Surrogate-model predictions for materials that may not exist

Calculations on Ca2Sr2Ba2KH5S4 in Ccce with ML-HSE yield an estimated band gap of 3.4 eV.
With ML-r²SCAN, we obtain for Ba(IO3)2 in P-3 an effective mass of electrons of 1.5 mₑ.
With ML-r²SCAN, we obtain for LaMn3ZnSi3Pd6 in P4212 a plasma frequency ω_p of 2.4 eV.
With ML-r²SCAN, we obtain for a dilute Sn solute in Tc in Im-3m an impurity solution energy relative to its pure element of 0.1 eV.
With ML-r2SCAN+rVV10 with HSE06 band edges, we obtain for tin dioxide (101) with a niobium phosphide (101) overlayer (remark: this method failed a lab check) an electron injection barrier of -0.2 eV.
With an ML model of a dielectric-dependent hybrid with spin–orbit coupling, we obtain for β-Al0.25In0.5Ga1.25O3/β-AlGaO3 (substrate: β-Al1.25In0.25Ga0.5O3(010)) (remark: this method failed a lab check) a valence band step from β-AlGaO3 to β-Al0.25In0.5Ga1.25O3 of 0.2 eV.
Calculations on the Ca4As3(100) surface in I-43d with ML-r2SCAN+rVV10 yield an E_vac − E_F of 2.8 eV.
With ML-r2SCAN and r2SCAN+rVV10, we obtain for Ca4Ga4B3As3Pb3S22 in C2/c a high-frequency dielectric constant of 6.2.
With ML-r2SCAN, quasi-harmonic to first order, we obtain for Be4V6Co27Ni5 in P4/mmm an average linear CTE at 300 K (r2SCAN) of 10 ×10⁻⁶ K⁻¹.
With ML-r²SCAN, we obtain for AlGaCu2La in P21 a formation energy per atom of -0.4 eV/atom.
Calculations on Fe4ScCa3 in P4/mmm with ML-r²SCAN yield a plasma frequency ω_p of 3.1 eV.
Calculations on non-crystalline Se0.6S0.28Al0.12 with ML-r2SCAN+rVV10 (remark: a learned potential made the glass) yield a Young modulus of 14 GPa.
Calculations on the Sn2KBr5(110) surface in Pna21 with ML-r2SCAN+rVV10 yield a surface formation energy of 0.2 J m-2.
Calculations on the (101) surface of HfCoC in P42/mmc with ML-GGA-PBEsol yield an E_vac − E_F of 3.6 eV.
Calculations on Fe7Be21Ge4 in P-3m1 with ML-r2SCAN+rVV10 yield a formation energy per atom of -0.1 eV/atom.
With ML-r²SCAN, we obtain for the (010) surface of InTa(P2O7)2 in Pna21 (from the bulk band edges) an ionization energy of 10.1 eV.
Calculations on BeZnS2 in Pmc21 with ML-r2SCAN+rVV10 yield a G-modulus of 48 GPa.
With ML-r²SCAN, we obtain for Li2CuAs2O7 in C2/c (remark: without LO-TO splitting) a top zone-centre optical mode of 926 cm⁻¹.
With ML-r2SCAN+rVV10, we obtain for AuGe16F31 in P1 an effective mass of electrons of 6 mₑ.
Calculations on the CoTiLiSi(110) surface in F-43m with ML-RPBE yield a RPBE-calculated nitrogen adsorption energy ΔE_N* of -1.9 eV.
Calculations on amorphous As19Se34Te47 with ML-r2SCAN with HSE06's shift (remark: a learned potential made the glass; this method failed a lab check) yield an estimated E_g (Tauc) of 0.8 eV.
With ML-r²SCAN, we obtain for Au3W3PtFe6Zn3 in Cmmm an estimated band gap of 0.0 eV.
Calculations on a-SiO2/a-HfO2 (oxide layer: 75% Sc + 25% Ba) with ML-r²SCAN (remark: a learned potential made the glass; this method failed a lab check; the HfO2 is largely crystalline) yield a threshold-voltage change (ΔV_TH) of -0.56 V.
With ML-HSE, we obtain for the K2OHF(001) surface in P21/m (from the bulk band edges) an ionization energy of 5.2 eV.
With ML-r2SCAN with HSE06's shift, we obtain for non-crystalline Ge0.55Hf0.31Ti0.09Bi0.05O1.98 (remark: a learned potential made the glass; this method failed a lab check) an estimated E_g (Tauc) of 4.6 eV.
Calculations on C on As's site in CaIr2As2 in P3221 with ML-HSE (remark: further charges may be stable) yield an acceptor level (0/-1) above E_v of 0.1 eV.
Calculations on LaAl0.25Y0.75O3/silver antimonate (substrate: La0.5Y0.5ScO3(001)) with an ML model of a dielectric-dependent hybrid with spin–orbit coupling (remark: this method failed a lab check) yield a conduction band step from LaAl0.25Y0.75O3 to AgSbO3 of -4.0 eV.
Calculations on the (221) surface of CoTaO4 in Cmmm with ML-RPBE yield a RPBE-calculated hydrogen adsorption energy ΔE_H* of -1.4 eV.
With ML-r²SCAN, we obtain for Ba3NaSb2H in Pnma a high-frequency dielectric constant of 7.8.
Calculations on a silicon substitutional on aluminum (Si(Al)) in SnAl2Te in I-42d with ML-HSE (remark: further charges may be stable) yield a donor level (+1/0) above E_v of 1.2 eV.
With ML-r2SCAN+rVV10, we obtain for the SnBa4S5(001) surface in I4 an ionization energy of 4.2 eV.
Calculations on Ti24CsO6N21 in Cm with ML-r²SCAN yield a formation energy per atom of -2.1 eV/atom.